Machine-learning estimates for materials that may not exist:

formula & symmetry & system & theory & remark & donor level (+/0) below E$_c$ [eV] \\
\hline
emplectite (BiCuS$_2$) & - & Mg atom occupying a Cu lattice site & ML-HSE06 hybrid DFT & further charges may be stable & 0.03 \\
O2 Po1 & Fm$\bar{3}$m & Nb atom occupying a Po lattice site & ML-r2SCAN with HSE06 band edges & further charges may be stable & 0.00 \\
Ba1 Ca1 Ho4 O12 Zr2 & P2$_1$/m & Ho antisite on the Ca site & ML-DD-RSH-CAM & further charges may be stable; 4f levels left out & 0.68 \\
Cd12 S5 Se9 Te6 Zn8 & P2 & H at an interstitial site & ML-r2SCAN+rVV10 with HSE06 band edges & further charges may be stable & 0.15 \\
CdSb2F8 & C2/m & F vacancy & ML-HSE06 hybrid DFT & further charges may be stable & 1.83 \\
barium nickel oxide BaNiO2 & #63 & fluorine-for-oxygen substitution & ML-DD-RSH-CAM & further charges may be stable & 1.93 \\
Ge1 Se2 & Fdd2 & Al atom occupying a Ge lattice site & ML-r2SCAN+rVV10 with HSE06 band edges & further charges may be stable & 2.20 \\
LaVO2(SeO3)2 & P21/c & F on O's site & ML-r2SCAN with HSE06 band edges & further charges may be stable & 2.00 \\